ML estimates for known or invented materials (not simulated directly).

AuAl<sub>3</sub>O<sub>6</sub>(110) surface (space group P2/m, No. 10) | ML-DFT (r2SCAN) | estimated band gap energy at the crystal face: 1.42 eV
MgO (magnesium oxide) (space group Pbcm, No. 57), (201) slab | ML-r²SCAN+rVV10 | estimated band gap energy at the crystal face: 3.43 eV
SnPtTi(100) surface (space group F-43m, No. 216) | ML-DFT (r2SCAN) | estimated band gap energy at the crystal face: 0.00 eV
CuCdAlTe3 (space group Cm), (010) surface | ML-DFT (r2SCAN) | estimated band gap energy at the crystal face: 0.93 eV
Ba2PdTeO6 (space group C2/m), (101) surface | ML-DFT (r2SCAN) | estimated band gap energy at the crystal face: 1.13 eV
wadeite-type K$_{2}$TiSi$_{3}$O$_{9}$, (0001) slab | ML-r²SCAN+rVV10 | estimated band gap energy at the crystal face: 2.78 eV
CuCaO<sub>2</sub>(151) surface (space group Cmcm, No. 63) | ML-DFT (r2SCAN) | estimated band gap energy at the crystal face: 0.68 eV
S2O5 (space group P21/c), (100) surface | ML-r²SCAN+rVV10 | estimated band gap energy at the crystal face: 4.55 eV
TiNi<sub>3</sub>O<sub>5</sub>(001) surface (space group P4/nmm, No. 129) | ML-DFT (r2SCAN) | estimated band gap energy at the crystal face: 1.88 eV
Zr<sub>2</sub>CuScN<sub>4</sub>(100) surface (space group Cmcm, No. 63) | ML-DFT (r2SCAN) | estimated band gap energy at the crystal face: 0.36 eV
Mg<sub>2</sub>SrSb<sub>2</sub>(001) surface (space group P-42m, No. 111) | ML-r²SCAN+rVV10 | estimated band gap energy at the crystal face: 1.17 eV
V<sub>11</sub>HfO<sub>30</sub>(10-11) surface (space group P3c1, No. 158) | ML-r²SCAN+U | estimated band gap energy at the crystal face: 0.50 eV
MgRb<sub>2</sub>P<sub>2</sub>S<sub>6</sub>(001) surface (space group Pnnm, No. 58) | ML-r²SCAN+rVV10 | estimated band gap energy at the crystal face: 3.02 eV
Al<sub>3</sub>InN<sub>4</sub>(010) surface (space group Cm, No. 8) | ML-DFT (r2SCAN) | estimated band gap energy at the crystal face: 2.19 eV
AlNiON(110) surface (space group Pmc2<sub>1</sub>, No. 26) | ML-DFT (r2SCAN) | estimated band gap energy at the crystal face: 0.69 eV
Bi$_{2}$AlS$_{2}$BrF$_{4}$ (space group P$\bar{1}$, no. 2), (001) facet | ML-r²SCAN+rVV10 | estimated band gap energy at the crystal face: 2.05 eV